Estimates, from a fitted model

# ML-estimated bandgap [electron volts]; ML-estimated isotropic shear modulus [GPa]; ML-estimated formation enthalpy [eV/atom]; ML-estimated melting point [kelvin]; ML-estimated thermal conductivity [W m⁻¹ K⁻¹]
BAsS₄ = 2.67 11.1 -0.30 780 4.45
In₀.₉Ga₀.₁N (indium gallium nitride) = 1.12 61 -0.14 1600 32.3
Gd₂Zr₂S₂O₅ = 3.21 67 -3.42 2300 2.79
RbZrTlSe₃ (rubidium zirconium thallium selenide) = 1.24 15.5 -1.28 1200 0.59
Tm₀.₀₃Sm₀.₉₇BiS₃ (thulium samarium bismuth sulfide) (Pnma, no. 62) = 1.09 29.1 -1.32 1400 0.61
HoBiP₂O₈ = 4.45 48.4 -2.66 1500 2.11
Co₃AsSe₄Br = 1.34 21.9 -0.39 1000 2.26
Ba₃Cr₂S₂Cu₂O₅ = 1.95 49.6 -2.16 1700 1.64
HoRbSiS₄ = 3.57 16.0 -1.66 1400 1.23
SeI₄ = 1.20 5.3 0.03 380 0.62
CsTl₀.₈₉₁K₀.₀₀₉Cl₃ (cesium thallium potassium chloride) = 2.46 7.5 -1.53 690 0.495
K₃InP₂ (potassium indium phosphide) = 1.35 11.3 -0.52 1000 1.52
SrRh₂O₄ (strontium rhodium oxide) = 1.69 70 -1.67 1900 5.2
Al0.16Ga0.84P = 2.30 53 -0.56 1700 27.0
As₀.₃In₂.₇Se₄ = 1.51 15.4 -0.59 1100 1.08
Ta₀.₈MgNb₁.₂Pb₃O₉ (Pm-3m, no. 221) = 3.44 59 -2.33 1500 1.35
HoGaO₃ (holmium gallium oxide) (Pnma, no. 62) = 5.42 95 -3.13 2100 5.7
MgIr(BO3)2 = 1.87 83 -2.21 1500 11.3
CdSe₀.₉₈Sm₀.₀₂ = 1.83 14.9 -0.75 1500 5.0
SbIn₂Cl₇O₄ = 2.97 8.7 -1.07 530 1.40
Rb₂AgV₂Se₁₁ (rubidium silver vanadium selenide) = 1.07 9.1 -0.63 860 0.62
BeSnAs₂ (beryllium tin arsenide) = 1.20 43.4 -0.19 1200 11.1
Mn0.2Co0.8PS3 = 1.84 18.8 -0.50 1000 3.71
Ba₀.₇₅Sr₀.₂₅CaTa₂O₇ (Immm, no. 71) = 3.91 76 -3.29 2000 1.61
CuInTe₁.₉Se₀.₁ = 0.97 19.7 -0.34 1000 3.18
Rb₂AlCrAg₁₀Se₉ = 1.08 13.0 -0.49 1000 0.271
Cd₂CePtS₆ (cadmium cerium platinum sulfide) = 1.33 26.0 -0.99 1300 1.54
La₁.₈₈Sm₀.₁₂Ga₀.₃₃PS₅ = 2.47 26.4 -1.70 1500 1.09
Bi₂Te₂.₈₅S₀.₁₅ = 0.20 18.7 -0.17 850 1.10
K3Ce0.01Eu0.99P2O8 = 3.22 29.8 -2.84 1400 2.76
Cu0.97Fe0.03O = 1.49 35.8 -0.81 1300 5.8
Ni₀.₁₅Zn₀.₈₅O (nickel zinc oxide) = 3.44 45.6 -1.73 2000 10.1